{"formula": "Cd2Be2TeS3", "sg": "C2", "xc": "ML-r²SCAN+rVV10", "F_vib(1000 K) [meV per atom]": -326}
{"formula": "Ca4Zn4SiSn3", "sg": "P63/mmc", "xc": "ML-r²SCAN", "F_vib(1000 K) [meV per atom]": -434}
{"formula": "VCsAs2S7", "sg": "C2", "xc": "ML-r²SCAN", "F_vib(1000 K) [meV per atom]": -381}
{"formula": "Ga2MnBa4Se6F4", "sg": "Cmce", "xc": "ML-r²SCAN", "F_vib(1000 K) [meV per atom]": -437}